Within ML-r2SCAN+rVV10 with HSE06 band edges, sulfur on the tungsten site (S_W) in W2OS3 (space group Pm) (optimal growth conditions for forming the defect) (remark: further charges may be stable) is found to have a formation energy with Fermi level at valence band top (charge 0) of 4.36 eV.